* Ba3CaSc2Ta2O12 (No. 224): an ML model of an optimally tuned hybrid with spin-orbit coupling estimated bandgap energy 5.18 eV
* SmCrSb2 (No. 62): ML-DFT (r2SCAN) heat of formation -0.69 eV atom⁻¹